Machine-learning estimates for possibly hypothetical materials.

CdAgLaAs2 [P3m1, #156]
functional: ML-DFT (r2SCAN)
mh*: 0.324 m_e